Predictions of a model fitted to DFT for real and hypothetical materials (not calculations):

1. Ti10Hg7N6 [P-6m2]: ML-r²SCAN bulk elastic modulus 138 GPa
2. phosphorene monolayer/Mo(110): ML-r²SCAN+rVV10 unrelaxed work of separation W_sep 4.8 J/m²
3. Ca₂Cu₃O₅ [Cmmm, #65], V_O (q = 0) defect, O-rich: ML-r²SCAN defect formation enthalpy ΔHf 2.4 eV
4. amorphous Co₈₈B₇P₅: ML-r²SCAN (remark: a learned potential made the glass) density ρ 8.5 g/cm3